# Neural-network predictions (not calculations)

ML-r2SCAN+rVV10 run on TlSrPdCl₆ (space group Pmc2₁) finished: CBM effective mass = 2.55 mₑ
an ML model of the study of adsorption in HSE06 (starting from r2SCAN's structures) run on CuMg (space group Pm-3m), (210) surface finished: ΔE_ads(CO) at the HSE06 level = -0.76 eV
ML-r2SCAN+rVV10 run on Pd(001) on a BaSO₄(100) substrate (remark: this method failed a lab check) finished: work of separation (WoS) = 0.61 J/m2
ML-HSEsol run on La3Sc3Bi2O12 (space group Pmm2) finished: formation energy per atom = -3.09 eV atom⁻¹
ML-RPBE run on Sr₂La₃N₉ (space group Pc), (11-2)-oriented surface finished: RPBE adsorption energy of OH = -1.14 eV
an ML model of a dielectric-dependent hybrid with spin–orbit coupling run on CaₓPb₁₋ₓTiO₃ (x = 0.5)/AgSbO₃ heterojunction, strained to KTaO₃ (001) (remark: this method failed a lab check) finished: band offset CBM(AgSbO₃) − CBM(Ca₀.₅Pb₀.₅TiO₃) = -2.01 eV
ML-r²SCAN run on Mg₄MnSe₅ (space group Cm), (110)-oriented surface finished: surface energy σ = 0.52 J/m2
ML-r2SCAN with HSE06's shift run on amorphous Ti57Si27Mg16 oxynitride with 12% N (remark: a learned potential made the glass; this method failed a lab check) finished: predicted Tauc gap = 3.83 eV
ML-r2SCAN+U run on Ba3MnTi2O8 (space group P-3m1), (01-11) surface, from the bulk band edges finished: VBM depth below vacuum = 3.66 eV
ML-r²SCAN run on LaRhAl (space group Pnma) finished: rigidity modulus = 27.3 GPa
ML-r²SCAN run on SrCaAlCuAg (space group R3m) finished: mean linear CTE at 300 K = 17.8 ppm/K
ML-r²SCAN run on Mg₂ZnAl (space group Pmmm) finished: predicted E_gap = 0.00 eV
ML-r2SCAN+rVV10 run on Bi₂ZnTe₄ (space group R-3m) finished: mean linear CTE at 300 K = 16.4 ppm/K
ML-r2SCAN+rVV10 with HSE06 band edges run on TaGe₂(10-10) on top of HfGeO₄(001) (remark: this method failed a lab check) finished: E_c − E_F at the interface = 1.44 eV
ML-HSE run on GaGeSe (space group R-3m), neutral selenium vacancy defect, Se-rich finished: defect formation energy = 3.30 eV
ML-r2SCAN+rVV10 run on KCu₃S₂ (space group P-3m1), neutral copper vacancy defect, Cu-rich finished: defect formation energy = 0.82 eV